Machine-learning estimates, not calculations

We ran estimated HSE06 on C occupying one Si site and an extra Li atom between lattice sites side by side in zinc-blende SiGe (an ordered alloy) (remark: shallow levels aren't counted) and found that its +1/-1 thermodynamic level below the CBM is 0.01 eV. When a complex of vanadium at an interstitial site and a substitutional Ti impurity at the Al site in theta-Al2O3 [C2/m] is calculated with ML-predicted HSE06, the binding energy (positive means attraction) for Ti(Al)^{0} + vanadium(i)^{1+} ⇌ (Ti(Al)-vanadium(i))^{1+} is 0.58 eV. When Fe on Al's site next to interstitial K in w-AlN is calculated with ML-HSE06, the binding energy of the pair in charge state 0 is 1.03 eV. When Mn on interstitial sites in the +2 charge state in orthorhombic Si2N2O is calculated with estimated HSE06, the long-range migration barrier is 0.44 eV. We ran ML-predicted HSE06 on Si occupying one In site directly beside the Li-on-In substitution in CuAu-I ordered InGaAs2 (an ordered alloy) and found that its binding energy (positive if they attract) (Fermi level at mid-gap) is 0.56 eV. When interstitial Be next to interstitial H in bixbyite Y2O3 is calculated with surrogate HSE06 (remark: shallow levels aren't counted), the +3/+1 charge-state transition energy above the VBM is 2.66 eV. We ran ML-estimated HSE06 on Li_C–V_C pair, q = +1 in SiC [F-43m] (3C) and found that its kinetic barrier to long-range diffusion is 3.85 eV. When a Be atom occupying a Hf site next to a Sr atom occupying a Hf site in monoclinic HfO2 [P21/c] is calculated with ML-HSE06, the binding energy (attraction positive) for Be_Hf(+1) + Sr_Hf(0) → Be_Hf–Sr_Hf(+1) is 1.95 eV.